formula, space group, theory, remark, highest Γ-point phonon frequency [cm^-1]
CaGe(BO3)2, R-3, ML-r2SCAN, without LO-TO splitting, 1250
Nb₂O₃F₃, P3̄m1, ML-r2SCAN+rVV10, without LO-TO splitting, 846
Cr₂C (dichromium carbide), I4/mmm, ML-r2SCAN, without LO-TO splitting, 683
Li₈P₂Pd₂O₁₁, I4/mmm, ML-r2SCAN, without LO-TO splitting, 1060
Pb₂GeO₄ (lead orthogermanate), Fddd, ML-r2SCAN+rVV10, without LO-TO splitting, 763
Tl₃B₃S₁₀, P1̄, ML-r2SCAN+rVV10, without LO-TO splitting, 756
Sn₂AlCr₃S₈, R3̄m, ML-r2SCAN, without LO-TO splitting, 366
KAg2F4, P1, ML-r2SCAN, without LO-TO splitting, 421
C₁₂H₁₈N₂Zn, P1̄, ML-r2SCAN+rVV10, without LO-TO splitting, 3185
B₃As₂P, Imm2, ML-r2SCAN, without LO-TO splitting, 775
Ca2Cu3O5, Cmmm, ML-r2SCAN, without LO-TO splitting, 629
Pt2BrCl2F5, P2/c, ML-r2SCAN+rVV10, without LO-TO splitting, 587
MnCrF₆, R3̄, ML-r2SCAN+U, without LO-TO splitting, 597
Ca₂DyTaO₆, P2₁/c, ML-r2SCAN, without LO-TO splitting, 798
NiZn2O3, Imm2, ML-r2SCAN, without LO-TO splitting, 550
NH4AlF4, P42/mbc, ML-r2SCAN+rVV10, without LO-TO splitting, 3416
VB (vanadium monoboride), F4̄3m, ML-HSE06+D3, without LO-TO splitting, 758
LuBiO3, R-3m, ML-r2SCAN+U, without LO-TO splitting, 616
Ac₆Mo₂S₃O₁₂, P2₁/c, ML-r2SCAN, without LO-TO splitting, 820
SrLaPS, R3m, ML-r2SCAN+rVV10, without LO-TO splitting, 262
Li₄SiO₄ (lithium orthosilicate), Cmcm, ML-r2SCAN, without LO-TO splitting, 957
CaPdWO6, P-31c, ML-r2SCAN, without LO-TO splitting, 768
MgInON, Pca2₁, ML-r2SCAN, without LO-TO splitting, 616
Nd3C2O8Br, Pnma, ML-r2SCAN, without LO-TO splitting, 1590
AgCuSiTe3, Cc, ML-r2SCAN, without LO-TO splitting, 371
NiTeO₃ (nickel tellurite), Pnma, ML-r2SCAN, without LO-TO splitting, 689
TaO(PO₄) (tantalum oxyphosphate), Pna2₁, ML-r2SCAN, without LO-TO splitting, 1240
Al₂CrF₉, P3̄m1, ML-r2SCAN+U, without LO-TO splitting, 748
Na₃Sr₂SbO₆, C2/m, ML-r2SCANh, without LO-TO splitting, 586
C4H2N3O4Cs, P21/c, ML-r2SCAN+rVV10, without LO-TO splitting, 3266
MnPtAsO₆, P3̄1c, ML-r2SCAN, without LO-TO splitting, 670
RbSmS2, R-3m, ML-r2SCAN+rVV10, without LO-TO splitting, 268